KLaSiS4 (space group #4) was studied in ML-HSE, where its electronic permittivity equals 4.21.

Tl2BaP4O12 (space group I-4) was studied in ML-r²SCAN, where its electronic permittivity by r2SCAN equals 2.81.

Rb2GeBr4 (space group #38) was studied in ML-r2SCAN and r2SCAN+rVV10, where its electronic permittivity equals 3.60.

Au2O(SeO3)2 (space group Pba2) was studied in ML-r²SCAN, where its electronic permittivity by r2SCAN equals 4.93.